Note: every value here is a machine-learned estimate of the named method's result; none was calculated or measured. Some random noise has been added.

Next is the complex formed when the Mn_i defect joins the vacancy-dopant cluster SbV in diamond cubic Si (Fd-3m), where ML-estimated HSE puts the interstitial binding energy (relative to the existing neutral cluster and a distant neutral interstitial, positive if bound) at about 3.4 eV.
The short answer is that the ML-estimated r2SCAN+rVV10 relaxed adhesion energy (work per area to split the interface, minimized over which surface keeps the impurity) for the Au (001)/W2C (101) (ζ-Fe2N structure) interface with B at a dose of 4.7e14 cm^-2 (remark: this method has passed no lab check, and failed one on pairs that react) is 2.1 J/m^2.
Question: For a nitrogen–gallium defect pair (N_i–Ga_Ca) in cubic CaF2, what is the binding energy (positive if they attract) (between neutral defects) in ML-estimated HSE? Answer: 5.90 eV.
For the complex formed when an extra vanadium atom between lattice sites joins a monovacancy with four Bi substituted in its first shell in diamond cubic Si (Fd-3m, no. 227), the neutral-interstitial binding energy expected from ML-estimated HSE is about 0.71 eV.
Here the separation energy per unit area (after relaxation, impurity kept on the side that minimizes the energy) for MgGa2O4 (001) (spinel structure) covered first with O at a dose of 1.3e15 cm^-2 and then with Ni (111) (remark: this method failed a lab check: a work of adhesion's change between two substrates) is given by ML-estimated r2SCAN+rVV10 as 0.4 J/m^2.
ML-estimated HSE puts the association energy (energy cost of separating the pair) for neutral defects for a pair made of oxygen-site arsenic and silicon-site manganese in disilicon dinitride oxide (Cmc2₁, #36) at 2.4 eV.
With ML-estimated HSE, the overall binding energy for the vacancy-dopant cluster AlGa2V in Ge (remark: all defects neutral) is 1.9 eV.
Density functional theory with ML-estimated HSE puts the binding energy (positive if they attract) (between neutral defects) for a pair made of an interstitial platinum atom and a lanthanum dopant on a beryllium site in wurtzite beryllium oxide at 2.3 eV.
Going by ML-estimated r2SCAN+rVV10, the relaxed work of adhesion for ZrO2 (-111) (baddeleyite structure) covered first with B at an areal density of 8.3 nm^-2 and then with CoAl (110) (remark: this method failed a lab check: a work of adhesion's change between two substrates) should be about 1.43 J/m^2.
Our ML-estimated r2SCAN+rVV10 estimate of the film-substrate work of separation (including relaxation, with the impurity remaining on the surface where it is more stable) for the W (110)/Ta2B (101) (CuAl2 structure) interface with H at 4.6 atoms per nm² (remark: this method has passed no lab check, and failed one on pairs that react) is 4.6 J/m^2.
For the Al interstitial next to a substitutional Cl impurity at the O site in α-quartz germanium(IV) oxide (#152), the binding energy of the complex (positive means attraction) for neutral defects expected from ML-estimated HSE is 0.8 eV.
At the ML-estimated HSE level, the pair binding energy (neutral defects, positive means attraction) for a lanthanum–sodium defect pair (La_Ge–Na_i) in Ge is 1.50 eV.
The ML-estimated r²SCAN result for the work of separation after relaxation of CoAl (110) in contact with Mo-terminated Mo3Si (001) (A15 structure) across an interface containing 1.1e15 Si atoms per square centimetre (remark: not checked against measurements) is 3.0 J/m^2.
